Surrogate-model predictions

formula	case	method	remark	result
litharge-type SnO	Sc at a Sn site beside a S atom occupying an O site	surrogate HSE06	shallow levels aren't counted	+1/-1 level, VBM-referenced 0.33 eV
4H-SiC	Sn on the C sublattice immediately neighbouring the B-on-C substitution	estimated HSE06	shallow levels aren't counted	position of the 0/-1 level above the VBM 1.56 eV